These calculated values have been blurred a little, so none is exact

approximate HSE06 gives a copper atom occupying a zinc site next to silicon in place of one zinc atom in wurtzite ZnO a ε(+2/+1) above the valence band maximum of 1.9 eV. approximate HSE06 gives interstitial Al atoms carrying total charge +3 in polar orthorhombic HfO2 (remark: 1 of the search's elastic bands or relaxations gave no result, which could hide a lower path) a kinetic barrier to long-range diffusion (along [0 0 1]) of 2.02 eV.